The numbers that follow are not calculations or measurements: all are machine-learned estimates of what the specified method would give. Some random noise has been added.

In this work, the segregation energy (energy change on moving the dopant from inside the semiconductor to its most stable interface site) for interstitial cobalt at the boundary between Ge(001) and a film of ScPd₂Ga (relaxed from COD 1523491) (remark: an idealized interface) at the ML-predicted DFT-r2SCAN level is -1.5 eV.
ML-predicted DFT-r2SCAN puts the segregation energy (final minus initial energy as the dopant leaves the semiconductor interior for the best interface site) for an interface between IrGe (MnP type) and Si(111) containing arsenic at a site normally held by Si (remark: an idealized interface) at 0.2 eV.
Based on ML-predicted DFT-r2SCAN, the segregation energy (final minus initial energy as the dopant leaves the semiconductor interior for the best interface site) for one tantalum atom in an interstitial position at the interface of YGa₂ (relaxed from COD 1523117) on SiGe(110) (remark: an idealized interface) is estimated at -1.29 eV.
Property: best-site segregation energy (interface minus semiconductor interior); system: Cd on Ge(001) with an extra chromium atom between lattice sites at the interface (remark: an idealized interface); ML-predicted DFT-r2SCAN value: -1.40 eV.
For the interface segregation energy for interstitial ruthenium where Ta₃Sn (relaxed from COD 4123983) meets Si(111) (remark: an idealized interface), the ML-predicted DFT-r2SCAN value is -2.70 eV.
